# Surrogate-model predictions for possibly hypothetical materials (not calculations)

[ML-r2SCAN, against HSE06's band edges] RuIrTaSe6 (ruthenium iridium tantalum selenide) (space group Pmn2_1), Si substituting for Ir (SiIr): defect's deepest level, from the nearer band edge = 0.298 eV
[ML-HSE06] CuSc2O10Se3 (space group Pmna): predicted least direct gap = 3.73 eV
[ML-r2SCAN] Mn5Sn3B (manganese tin boride) (space group P6_3/mcm): widest phonon gap = 172 cm-1
[ML-r2SCAN+rVV10] Ta3SeI4Br3 (space group P3m1): volume = 29.1 Å³ per atom